Machine-learning estimates for known or invented materials (not calculations).

formula	symmetry	method	highest phonon frequency [cm-1]
In₃Ti₉Te₂	P-62m	ML-r2SCAN	300
SnPdS₃	C2/m	ML-r²SCAN+rVV10	388